ML estimates:

Calculations on amorphous Si46Sc36Al18 oxynitride with 17% N with ML-DFT (r2SCAN) (remark: a learned potential made the glass) yield an estimated gap with tail states of 3.4 eV. With ML-DFT (r2SCAN), we obtain for Nb2SiV3 [#194] a plasma energy ħω_p of 3.5 eV.